These calculated values have been blurred a little, so none is exact

formula	symmetry	case	theory	remark	result
rhombohedral perovskite LaAlO3	-	Si-on-Al substitution adjacent to the La vacancy	approximate HSE06	the host may rearrange around Si_Al–v_La(0)	fixed-charge binding energy (q = 0) 0.31 eV
θ-Al2O3	-	Ga on Al's site next to a vacancy of Al	approximate HSE06	the host may rearrange around v_Al(+1)	reaction energy gain for Ga_Al(0) + v_Al(+1) → Ga_Al–v_Al(+1) -0.7 eV
4H-SiC	-	F substituting for C in the first coordination shell of As substituting for Si	approximate HSE06	-	binding energy of the neutral pair 3.24 eV
wurtzite ZnO	-	N substituting for O next to S replacing an O atom	approximate HSE06	N_O–S_O can rearrange into a lower defect	reaction energy gain for N_O(0) + S_O(0) → N_O–S_O(0) 0.47 eV
monoclinic HfO2	-	nearest-neighbour pair of one S atom in place of a host O atom and one Cu atom in an interstitial position	approximate HSE06	a level of S_O–Cu_i may be missing	binding energy in the neutral charge state 0.47 eV
beta-Ga2O3	C2/m	V_O-H_i pair	approximate HSE06	the atom fills the vacancy	binding energy of the complex formed via v_O(0) + H_i(+1) → v_O–H_i(+1) 0.49 eV
wurtzite GaN	-	iron atom occupying a gallium site paired with an extra, interstitial fluorine atom	approximate HSE06	Fe_Ga–F_i can rearrange into a lower defect; F_i can rearrange into a lower defect	binding energy at E_F = the conduction band's bottom -0.22 eV
InGaZnO4	P2/m	Al_Ga-O_i complex, an ordered alloy	approximate HSE06	-	binding energy (attraction positive) for Al_Ga(0) + O_i(+1) → Al_Ga–O_i(+1) 0.14 eV
wurtzite AlN	P63mc	Ge_Al-Zr_Al complex	approximate HSE06	-	binding energy (positive if they attract) (Ge_Al(-1) + Zr_Al(0) → Ge_Al–Zr_Al(-1)) 1.65 eV
monoclinic ZrO2	-	O_i-O_i complex	approximate HSE06	-	binding energy (attraction positive) for O_i(-2) + O_i(0) → O_i–O_i(-2) -0.23 eV
zinc-blende InP	F-43m	O_P substitutional defect immediately neighbouring N occupying one P site	approximate HSE06	-	energy gain upon N_P(0) + O_P(0) + e⁻ → N_P–O_P(-1) 0.3 eV
quartz-type GeO2	-	F on O's site next to interstitial H	approximate HSE06	-	binding energy when E_F lies at mid-gap -0.49 eV
zinc-blende GaP	-	Cd_Ga-S_P pair	approximate HSE06	-	binding energy (positive if they attract) (between neutral defects) 3.27 eV
β-Si3N4	-	first-neighbour pair formed by a single C atom replacing N and Ge substituting for Si	approximate HSE06	-	binding energy for E_F pinned at the valence band's top 0.07 eV
germanium	-	single N atom replacing Ge paired with one N atom in place of a host Ge atom at nearest-neighbour distance	approximate HSE06	-	binding energy (positive if they attract) (between neutral defects) 2.62 eV
HfZrO4	Pc	nearest-neighbour pair of Sc on the Hf sublattice and one Sc atom in place of a host Hf atom, an ordered alloy	approximate HSE06	the host may rearrange around Sc_Hf–Sc_Hf(+1); the host may rearrange around Sc_Hf(+1)	binding energy evaluated at the host's own trapped hole's level 1.47 eV
α-quartz SiO2	-	nearest-neighbor pair of a potassium interstitial and a C_Si substitution	approximate HSE06	-	fixed-charge binding energy (q = +1) 0.72 eV
h-BN	P63/mmc	C_N-O_N complex	approximate HSE06	-	binding energy evaluated at mid-gap 1.07 eV
Si-I	-	nearest-neighbour pair of one Na atom in an interstitial position and Ga at a site normally held by Si	approximate HSE06	-	stabilization energy of the pair in Ga_Si(-1) + Na_i(+1) → Ga_Si–Na_i(0) 0.91 eV
hafnon (HfSiO4)	-	complex of a vacant O site and La occupying one Hf site at nearest-neighbour separation	approximate HSE06	-	neutral-state association energy 3.81 eV
bulk 2H-MoS2	-	Re on the Mo site beside C at a S site	approximate HSE06	the donor level of Re_Mo is probably too deep	equilibrium binding energy at mid-gap 0.96 eV
zinc-blende GaSb	-	Si on Sb's site next to Te on Sb's site	approximate HSE06	-	binding energy (positive if they attract) (between neutral defects) 1.65 eV
zinc-blende GaAs	-	substitutional Ga on the As sublattice paired with N at an As site	approximate HSE06	-	binding energy with pair and constituents neutral 0.55 eV
Si2N2O	Cmc21	Al on Si's site next to C on N's site	approximate HSE06	-	fixed-charge binding energy for Al_Si(-1) + C_N(0) → Al_Si–C_N(-1) -0.35 eV